Surrogate-model predictions for real and hypothetical materials

| Compound | Symmetry | System | Method | Remark | Result |
|---|---|---|---|---|---|
| Mg2Zn4In3Ag9 | Cmmm | - | ML-HSE06 | - | predicted bandgap 0.0 eV |
| LiSiB | P6₃mc, No. 186 | (10-10) surface plane | ML-r2SCAN | - | surface energy γ 1.2 J/m^2 |
| amorphous 81.7HfO₂·18.3Lu₂O₃ | - | - | ML-r2SCAN | a learned potential made the glass | static relative permittivity 18 |
| CuAl₄SnS₈ | R3m, No. 160 | - | ML-r2SCAN | without LO-TO splitting | highest phonon wavenumber at q = 0 (without LO–TO splitting) 434 cm^-1 |